crystal	symmetry	theory	refractive index at long wavelengths
SrMn(PO4)2	P-1	ML-r2SCAN+U shifted to the HSE06 gap	1.96
danburite (B2CaO8Si2)	-	ML-r2SCAN shifted to the HSE06 gap	1.61
monoclinic AlMo3O6S9Ta3	#4	ML-r2SCAN+U shifted to the HSE06 gap	2.73
triclinic Br3Cl12GePb2Rb4Tl5	#2	ML-r2SCAN shifted to the HSE06 gap+SOC	1.99
triclinic BrH5IMo5N	#2	ML-r2SCAN+rVV10 shifted to the HSE06 gap	3.06
monoclinic BFr3Te3	#11	ML-r2SCAN+rVV10 shifted to the HSE06 gap	2.15
InTa3O9	Pnma	ML-r2SCAN shifted to the HSE06 gap	2.19
trigonal Br6FrMgSc	#149	ML-r2SCAN shifted to the HSE06 gap+SOC	1.75
monoclinic LaO4SrV	#9	ML-r2SCAN+U shifted to the HSE06 gap	2.13
monoclinic InLiMg2S4	#10	ML-r2SCAN shifted to the HSE06 gap	2.35
triclinic (C6H10N2)Cl2	#2	ML-r2SCAN+rVV10 shifted to the HSE06 gap	1.75
TlCoIrCl6	C2	ML-r2SCAN+U+rVV10 shifted to the HSE06 gap	1.97
triclinic As2LiMnO7	#1	ML-r2SCAN+U shifted to the HSE06 gap	1.83
SbAsSe4	P21	ML-r2SCAN shifted to the HSE06 gap+SOC	3.33
monoclinic LaNaS2	#14	ML-r2SCAN shifted to the HSE06 gap	2.25
tetragonal Cs4O5Te	#87	ML-r2SCAN shifted to the HSE06 gap	1.78
Zr3SnO4F6	Fm-3m	ML-r2SCAN shifted to the HSE06 gap	2.00
monoclinic Cd2CsTe4Y	#12	ML-r2SCAN+rVV10 shifted to the HSE06 gap	2.58
orthorhombic KO3Ta	#62	ML-r2SCAN shifted to the HSE06 gap	2.08
tetragonal CdNa2Se4Si	#121	ML-r2SCAN shifted to the HSE06 gap	2.34
monoclinic Au3BaGaS4	#12	ML-r2SCAN shifted to the HSE06 gap	2.53
hexagonal La3MnNbO11W	#189	ML-r2SCAN+U shifted to the HSE06 gap	2.17
monoclinic IrO9Sr3Zn2	#14	ML-r2SCAN+U shifted to the HSE06 gap	3.00
monoclinic BaF5La	#15	ML-r2SCAN+rVV10 shifted to the HSE06 gap	1.562